YbSn2AsP3 (I-42d) was studied in ML-r2SCAN, where its crystallographic density Dx equals 5.65 g/cm³.